Estimates for ideal, clean interfaces

1. Co(0001) (P63/mmc) deposited on Nb5Si3(101) (I4/mcm): ML-predicted r2SCAN+rVV10 work per unit area to separate the interface into two free surfaces 3.98 J m-2
2. HfC(110) (rock salt structure) with a Na(110) overlayer: ML-predicted r2SCAN+rVV10 (remark: this method has passed no lab check, and failed one on pairs that react) reversible work per unit area to separate the interface into two free surfaces 1.63 J m-2
3. LaPt2(110) (Fd-3m) deposited on Ar(111) (Fm-3m): ML-predicted r2SCAN+rVV10 (remark: this method failed a lab check: work of separation) work per unit area to separate the interface into two free surfaces 0.16 J m-2
4. Lu(0001) (P63/mmc) deposited on SrMg2Sb2(0001) (P-3m1): ML-predicted r2SCAN+rVV10 (remark: this method failed a lab check: work of separation) work per unit area to separate the interface into two free surfaces 1.51 J m-2
5. F-43m CdTe(110) on F-43m BP(111)B: ML-predicted r2SCAN+rVV10 work per unit area to separate the interface into two free surfaces 0.76 J m-2
6. Cmcm CaAg(010) on Fm-3m Ar(111): ML-predicted r2SCAN+rVV10 (remark: this method failed a lab check: work of separation) work per unit area to separate the interface into two free surfaces 0.1 J m-2
7. Nb6C5(11-1) (C2/m) deposited on PtCoO2(01-12) (R-3m): ML-predicted r2SCAN+rVV10 work per unit area to separate the interface into two free surfaces 3.12 J m-2
8. Pnma GdScO3(100) on F-43m AlP(110): ML-predicted r2SCAN+rVV10 work per unit area to separate the interface into two free surfaces 2.02 J m-2
9. Al-terminated Ti3AlC2(0001) (312 MAX structure) with a Pb(111) overlayer: ML-predicted r2SCAN+rVV10 (remark: this method has passed no lab check, and failed one on pairs that react) reversible work per unit area to separate the interface into two free surfaces 1.32 J m-2
10. Rb2TeCl6(111) (Fm-3m) deposited on Cu2O(111) (Pn-3m): ML-predicted r2SCAN+rVV10 work per unit area to separate the interface into two free surfaces 0.58 J m-2
11. Fm-3m YSe(100) on P6/mmm YCo5(0001): ML-predicted r2SCAN+rVV10 work per unit area to separate the interface into two free surfaces 2.6 J m-2
12. PaN(100) (Fm-3m) deposited on Al2O3(11-23) (R-3c): ML-predicted r2SCAN+rVV10 (remark: this method failed a lab check: work of separation) work per unit area to separate the interface into two free surfaces 1.76 J m-2
13. LaOCl(001) (P4/nmm) deposited on SrIn2P2(0001) (P63/mmc): ML-predicted r2SCAN+rVV10 work per unit area to separate the interface into two free surfaces 0.54 J m-2
14. HfSiO4(101) (zircon structure) with a TiAl(101) overlayer: ML-predicted r2SCAN+rVV10 (remark: this method failed a lab check: a work of adhesion's change between two substrates) reversible work per unit area to separate the interface into two free surfaces 1.76 J m-2
15. Ge(110) (Fd-3m) deposited on CaZrO3(001) (Pnma): ML-predicted r2SCAN+rVV10 work per unit area to separate the interface into two free surfaces 1.28 J m-2
16. AuZn(100) (Pm-3m) deposited on ZrC(100) (Fm-3m): ML-predicted r2SCAN+rVV10 work per unit area to separate the interface into two free surfaces 2.51 J m-2